# Output of a DFT surrogate for materials that may not exist (not simulated directly)

Calculations on amorphous Zr–Y–O (19.5 at.% Zr, 16.6 at.% Y and 63.9 at.% O) with ML-r2SCAN (remark: a learned potential made the glass) yield a static dielectric constant of 21.6. Calculations on the AlMgAsOF₆(013) surface (Imma) with ML-r2SCAN+rVV10 yield an ionization potential (IP) of 7.35 eV.